# ML estimates for possibly hypothetical materials (not simulated directly)

With ML-HSE06 with spin–orbit coupling, we obtain for GaAs/In0.5Al0.0625Ga0.4375P on Zn0.5Mg0.5Se(110) an estimated bandgap of GaAs of 0.87 eV.

With ML-HSE06 with spin–orbit coupling, we obtain for the junction between MgS$_{0.5}$Se$_{0.5}$ and Al$_{0.5625}$Ga$_{0.4375}$As on InP(001) an estimated bandgap of MgS$_{0.5}$Se$_{0.5}$ of 3.74 eV.

With ML-HSE06 with spin–orbit coupling, we obtain for the junction between Al$_{0.125}$Ga$_{0.875}$N and In$_{0.3125}$Al$_{0.6875}$N on AlN(0001) an estimated bandgap of Al$_{0.125}$Ga$_{0.875}$N of 3.54 eV.

Calculations on Al0.125Ga0.875P/GaAs on Ge(001) with ML-HSE06 with spin–orbit coupling yield an estimated bandgap of Al$_{0.125}$Ga$_{0.875}$P of 1.38 eV.

Calculations on the junction between In$_{0.6875}$Ga$_{0.3125}$As$_{0.8125}$P$_{0.1875}$ and In$_{0.8125}$Ga$_{0.1875}$As$_{0.6875}$P$_{0.3125}$ on GaP(001) with ML-HSE06 with spin–orbit coupling yield an estimated bandgap of In$_{0.6875}$Ga$_{0.3125}$As$_{0.8125}$P$_{0.1875}$ of 0.69 eV.

Calculations on the junction between Si$_{0.15625}$Ge$_{0.84375}$ and Si$_{0.75}$Ge$_{0.21875}$Sn$_{0.03125}$ on Ge(001) with ML-HSE06 with spin–orbit coupling yield an estimated bandgap of Si$_{0.15625}$Ge$_{0.84375}$ of 0.83 eV.

Calculations on the junction between AlSb and InP on InP(001) with ML-HSE06 with spin–orbit coupling yield an estimated bandgap of AlSb of 1.06 eV.

Calculations on the junction between In$_{0.3125}$Al$_{0.6875}$Sb and Cd$_{0.1875}$Mg$_{0.8125}$Te on CdTe(001) with ML-HSE06 with spin–orbit coupling yield an estimated bandgap of In$_{0.3125}$Al$_{0.6875}$Sb of 1.01 eV.

Calculations on the junction between In$_{0.5}$Al$_{0.0625}$Ga$_{0.4375}$As and GaAs$_{0.3125}$Sb$_{0.6875}$ on In$_{0.375}$Al$_{0.625}$As(001) with ML-HSE06 with spin–orbit coupling yield an estimated bandgap of In$_{0.5}$Al$_{0.0625}$Ga$_{0.4375}$As of 0.79 eV.

Calculations on Si0.03125Ge0.96875/In0.125Al0.75Ga0.125As0.75Sb0.25 on InP(001) with ML-HSE06 with spin–orbit coupling yield an estimated bandgap of Si$_{0.03125}$Ge$_{0.96875}$ of 0.310 eV.

Calculations on In0.1875Ga0.8125Sb/AlP0.1875Sb0.8125 on GaSb(110) with ML-HSE06 with spin–orbit coupling yield an estimated bandgap of In$_{0.1875}$Ga$_{0.8125}$Sb of 0.446 eV.

Calculations on the junction between Zn$_{0.625}$Cd$_{0.375}$Se$_{0.4375}$Te$_{0.5625}$ and Al$_{0.25}$Ga$_{0.75}$Sb on CdTe(001) with ML-HSE06 with spin–orbit coupling yield an estimated bandgap of Zn$_{0.625}$Cd$_{0.375}$Se$_{0.4375}$Te$_{0.5625}$ of 0.81 eV.

With ML-HSE06 with spin–orbit coupling, we obtain for the junction between InAs$_{0.625}$P$_{0.375}$ and InAs$_{0.375}$P$_{0.625}$ on In$_{0.75}$Al$_{0.25}$As(001) an estimated bandgap of InAs$_{0.625}$P$_{0.375}$ of 0.68 eV.

With ML-HSE06 with spin–orbit coupling, we obtain for the junction between Hg$_{0.1875}$Zn$_{0.625}$Cd$_{0.1875}$S$_{0.4375}$Se$_{0.5625}$ and Zn$_{0.4375}$Mg$_{0.5625}$S$_{0.6875}$Te$_{0.3125}$ on In$_{0.875}$Al$_{0.125}$As(001) an estimated bandgap of Hg$_{0.1875}$Zn$_{0.625}$Cd$_{0.1875}$S$_{0.4375}$Se$_{0.5625}$ of 1.30 eV.

With ML-HSE06 with spin–orbit coupling, we obtain for Si0.53125Ge0.46875/Si0.15625Ge0.84375 on Si0.25Ge0.75(001) an estimated bandgap of Si$_{0.53125}$Ge$_{0.46875}$ of 0.81 eV.

With ML-HSE06 with spin–orbit coupling, we obtain for the junction between Cd$_{0.9375}$Mg$_{0.0625}$S and AlSb on AlAs$_{0.8125}$Sb$_{0.1875}$(001) an estimated bandgap of Cd$_{0.9375}$Mg$_{0.0625}$S of 2.14 eV.